Surrogate-model predictions

| Compound | Space group | System | Functional | Result |
|---|---|---|---|---|
| wurtzite ZnO | - | pair made of Sc substituting for Zn and vanadium at an interstitial site | ML-hybrid DFT (HSE06) | complex binding energy (energy cost of separating the pair) for Sc_Zn (q = +1) + vanadiumᵢ (q = +3) ⇌ (Sc_Zn-vanadiumᵢ) (q = +4) -1.45 eV |
| germanium | - | interstitial Li atom immediately neighbouring the Li interstitial | surrogate HSE06 | binding energy associated with Li_i(+1) + Li_i(+1) + 2 e⁻ → Li_i–Li_i(0) 0 eV |
| silicon | - | complex of As on the Si site and a Cu interstitial | estimated HSE06 | fixed-charge binding energy for As_Si(+1) + Cu_i(+1) → As_Si–Cu_i(+2) -0.42 eV |
| InGaZnO4 | P2/m | cadmium at a gallium site paired with substitutional tin on the indium sublattice, an ordered alloy | ML-HSE06 | E_B (neutral) 2.7 eV |
| C | Fd-3m | Fe_i interstitial next to an extra, interstitial Mn atom | ML-estimated HSE06 | binding energy for all-neutral constituents 2.57 eV |
| ZnTe | F-43m | arsenic replacing a tellurium atom paired with an extra, interstitial cobalt atom | surrogate HSE06 | binding energy of the 0 complex 0.64 eV |
| MgO | Fm-3m | substitutional Sn on the Mg site and Ag occupying one Mg site on neighbouring sites | ML-estimated HSE06 | Fermi-level-dependent binding energy at mid-gap 0.98 eV |
| wurtzite AlN | - | Mn substituting for Al beside B in place of one Al atom | surrogate HSE06 | binding energy of the +2 complex 0.45 eV |
| zinc-blende CdTe | - | I occupying one Te site paired with the Ni interstitial at nearest-neighbour distance | estimated HSE06 | binding energy, neutral complex from neutral partners 0.11 eV |
| GaSb-I | - | extra, interstitial hydrogen atom beside aluminum in place of one gallium atom | ML-predicted HSE06 | association energy for Al_Ga(0) + H_i(-1) → Al_Ga–H_i(-1) 0.2 eV |
| zinc-blende GaAs | - | nearest-neighbor pair of a Na_i interstitial and arsenic in place of one gallium atom | ML-estimated HSE06 | binding energy of the pair in charge state -1 0.37 eV |
| monoclinic HfO2 | - | nearest-neighbour pair of an extra H atom between lattice sites and one Ti atom in place of a host Hf atom | estimated HSE06 | binding energy of the 0 complex 0.57 eV |